Output of a DFT surrogate for real and hypothetical materials.

We ran ML-hybrid DFT (HSE06) on NaY4AgSe6S2 in I4/m, no. 87 and found that its estimated E_gap is 0.38 eV.
When HgCr2S4 (mercury chromium sulfide) in C2/m, no. 12 is calculated with ML-hybrid DFT (HSE06), the estimated E_gap is 1.51 eV.
We ran ML-hybrid DFT (HSE06) on Tl3VSe4 in Pnma, no. 62 and found that its estimated E_gap is 1.96 eV.
When KY(BH4)4 in Cmcm is calculated with ML-DD-RSH-CAM with spin-orbit coupling, the estimated E_gap is 9.68 eV.
We ran ML-hybrid DFT (HSE06) on BaGe(AsO4)2 in C2/m and found that its estimated E_gap is 5.12 eV.
We ran ML-hybrid DFT (HSE06) on Ba2PdPuO6 in I4/m and found that its estimated E_gap is 1.68 eV.
We ran ML-hybrid DFT (HSE06) on KAgNiHfF8 in C2, no. 5 and found that its estimated E_gap is 5.19 eV.
When C16H16N2S2 in P-1, no. 2 is calculated with ML-hybrid DFT (HSE06), the estimated E_gap is 3.48 eV.
We ran ML-hybrid DFT (HSE06) on Rb2CsCoF6 in P-3m1, no. 164 and found that its estimated E_gap is 4.90 eV.
When NaTl2GaF6 in Fm-3m, no. 225 is calculated with ML-hybrid DFT (HSE06), the estimated E_gap is 5.64 eV.
We ran ML-hybrid DFT (HSE06) on KCu3I4 in I-42m, no. 121 and found that its estimated E_gap is 2.90 eV.
When RbCd2Cl5 in Cmcm, no. 63 is calculated with ML-hybrid DFT (HSE06), the estimated E_gap is 4.21 eV.